crystal & symmetry & functional & max. thickness-shear k² [%] \\
\hline
orthorhombic YH$_{3}$C$_{3}$NO$_{3}$ & Pmn2$_{1}$, No. 31 & ML-r2SCAN & 1.6 \\